# ML estimates for real and hypothetical materials (not simulated directly)

- P<sub>2</sub>O<sub>5</sub>-doped ZnO glass (19 mol% P<sub>2</sub>O<sub>5</sub>): ML-r2SCAN with HSE06's shift (remark: a learned potential made the glass; this method failed a lab check) refractive index at 633 nm 1.75